Learned estimates of DFT results for real and hypothetical materials (not first-principles results).

PdRhGe<sub>2</sub> (space group No. 11) by ML-r²SCAN → plasma frequency 3.92 eV
TiVCuFe (space group P4mm) by ML-r²SCAN → plasma frequency 3.53 eV
Cu<sub>8</sub>CaSc<sub>3</sub> (space group No. 156) by ML-r²SCAN → plasma frequency 3.58 eV
Ga<sub>3</sub>Ir<sub>2</sub>Sc (space group No. 63) by ML-r²SCAN → plasma frequency 4.37 eV
Sn<sub>3</sub>Ir<sub>4</sub>ScLa<sub>2</sub> (space group No. 115) by ML-r²SCAN → plasma frequency 2.86 eV
LaSc8Zn3Ir8Pd2 (space group P-4m2) by ML-r²SCAN → plasma frequency 3.51 eV
IrYBaS<sub>3</sub> (space group No. 63) by ML-r²SCAN → plasma frequency 2.03 eV
Ir<sub>4</sub>Au<sub>3</sub>AgCa<sub>2</sub> (space group No. 115) by ML-r²SCAN → plasma frequency 3.34 eV